Machine-learning estimates, not calculations

At the estimated HSE06 level, a complex of Re in place of one Hf atom and an extra, interstitial O atom in monoclinic HfO2 shows a pair binding energy at total charge 0 of 1.33 eV.
At the ML-HSE06 level, Ga substituting for O adjacent to the Ge-on-Al substitution in alpha-Al2O3 (R-3c) shows a binding energy (attraction positive) for Ga_O(0) + Ge_Al(+1) → Ga_O–Ge_Al(+1) of 1.11 eV.
At the estimated HSE06 level, the Li_Si-V_O pair in alpha-quartz SiO2 (P3221) shows a binding energy (Fermi level at the conduction band's bottom) of 0.83 eV.
At the estimated HSE06 level, a W atom occupying a Hf site paired with a Cr atom at an interstitial site in HfZrO4 (Pc) (an ordered alloy) shows an energy gain upon W_Hf(+2) + Cr_i(+1) → W_Hf–Cr_i(+3) of 0.26 eV.
According to surrogate HSE06, the first-neighbour pair formed by As on the C sublattice and S on the C sublattice in 4H-SiC (P63mc) has a pair binding energy (As_C(+1) + S_C(0) + e⁻ → As_C–S_C(0)) of -0.01 eV.
At the ML-HSE06 level, the Fe_Ga-C_i pair in wurtzite GaN (P63mc) shows a E_B (neutral) of 0.96 eV.
According to surrogate HSE06, the K_i defect directly beside one P atom in place of a host Si atom in beta-Si3N4 has a binding energy (positive if they attract) (P_Si(+1) + K_i(+1) → P_Si–K_i(+2)) of -0.58 eV.
At the surrogate HSE06 level, the first-neighbour pair formed by interstitial Cr and the Y-on-Ge substitution in rutile GeO2 (P42/mnm) shows a defect-pair binding energy for Y_Ge(-1) + Cr_i(+1) → Y_Ge–Cr_i(0) of 0.76 eV.
According to ML-HSE06, Sc on the Zr site paired with a Cr interstitial in monoclinic ZrO2 has a complex binding energy, Sc_Zr(0) + Cr_i(+3) → Sc_Zr–Cr_i(+3) of 0.66 eV.
At the estimated HSE level, a vacancy of O next to interstitial vanadium (V, which isn't a vacancy) in beta-Ga2O3 (C2/m) shows a pairing energy for Fermi level at the host's own trapped hole's level (isolated defects minus complex) of -1.46 eV.
At the ML-HSE06 level, a single Nb atom replacing In with the Mo_In substitutional defect as its nearest neighbour in zinc-blende InP shows a complex binding energy for total charge 0 of 0.36 eV.
At the ML-estimated HSE06 level, a complex of Pt on the Ge site and a Fe interstitial in diamond-cubic Ge (Fd-3m) shows a pair binding energy (Pt_Ge(-1) + Fe_i(0) → Pt_Ge–Fe_i(-1)) of 0.85 eV.
At the estimated HSE06 level, the Lu_Ga-Mg_Ga complex in cubic GaAs shows a binding energy (positive if they attract) (Lu_Ga(0) + Mg_Ga(-1) → Lu_Ga–Mg_Ga(-1)) of 0 eV.